Learned estimates of DFT results for materials that may not exist:

[ML-r²SCAN] amorphous ZrO2 with a RuSn metal gate (remark: a learned potential made the glass): W_sep (unrelaxed) = 0.34 J m⁻²
[ML-r²SCAN] non-crystalline Ge11As24Se65 (at.%) (remark: a learned potential made the glass): static dielectric constant = 9.4
[ML-r²SCAN] YRuO3 (C2/m), (111) surface: IP = 4.16 eV
[ML-r²SCAN] Ta3Ti5Mn4VNi3 (P4/mmm): modulus of rigidity (G) = 92 GPa
[ML-r2SCAN+D3] non-crystalline As21Sb10S69 (at.%) (remark: a learned potential made the glass): form. energy = -0.05 eV atom⁻¹
[ML-r2SCAN+rVV10] ordered SrSe0.75S0.25 (Pm-3m): me* = 0.40 mₑ
[ML-r²SCAN] LiTiVSe4 (Cm): modulus of rigidity (G) = 27.6 GPa
[ML-r2SCAN+rVV10] film of orthorhombic Ag2SO4(001) on cubic Pd16S7(110) (remark: this method failed a lab check): ideal work of separation (W_sep) = 1.28 J m⁻²
[ML-r2SCAN+rVV10] amorphous Al63Nb25Zr12 oxide (remark: a learned potential made the glass): mass per unit volume = 4.04 g/cm3
[ML-r2SCAN+U] CuSbAsO6 (P-31c) (remark: without LO-TO splitting): highest optical phonon frequency at Γ = 700 1/cm
[ML-r2SCAN+rVV10] K2ZrAgAsS6 (P6222): modulus of rigidity (G) = 12.1 GPa
[ML-r2SCAN+rVV10 with HSE06 band edges] Pnma Bi2S3(100) on P-3m1 La2O3(0001): valence band discontinuity ΔEv (positive if higher in Bi2S3) = 0.72 eV
[ML-r²SCAN] Sc2TiAlO (P4/mmm): ωp = 2.31 eV
[ML-r²SCAN] Re4OsC (Pmm2), (011) surface: work function Φ = 4.86 eV
[ML-r2SCAN+rVV10] Na2CdTiSe4 (Pc), evaluated at temperature T = 300 K: lattice thermal conductivity κ_pure of isotopically pure material = 0.66 W/(m·K)
[an ML model of a dielectric-dependent hybrid + SOC] PbTiO3/BaZrO3 heterojunction on a (001) AgTaO3 substrate (remark: this method failed a lab check): conduction band discontinuity ΔEc (positive if higher in BaZrO3) = 1.47 eV
[ML-r2SCAN+U] CaLaVSnO6 (P-1): predicted energy band gap = 1.35 eV
[an ML model of the study of adsorption in HSE06+D4 (starting from r2SCAN's structures)] CGeO4 (I41/amd), (100) surface: adsorption energy E_ads of NH3 calculated using HSE06 with the D4 dispersion correction = -1.38 eV
[ML-r2SCAN+rVV10] Ag(111) on Ti-ended TiB2(0001) (aluminium diboride structure) (remark: this method failed a lab check): separation work = 3.38 J m⁻²
[ML-r2SCAN+rVV10 with HSE06 band edges] cubic HoTl(111) deposited on hexagonal ZnO(10-10) (remark: this method failed a lab check; 4f levels left out): ΦBn = -0.21 eV
[ML-HSE06 on a learned potential's paths] BaCaHf2O6 (I4mm), Ca vacancy diffusion, ion charge: 2, path: the easiest: Em = 2.87 eV
[ML-r²SCAN] V2SrFe3 (P4/mmm): ωp = 3.13 eV
[ML-r2SCAN+rVV10] non-crystalline (K2O)0.281(SiO2)0.507(B2O3)0.089(GeO2)0.123 (remark: a learned potential made the glass): mass per unit volume = 2.43 g/cm3
[ML-r²SCAN] amorphous HfO2 with a Re3Ir metal gate (remark: a learned potential made the glass): W_sep (unrelaxed) = 2.50 J m⁻²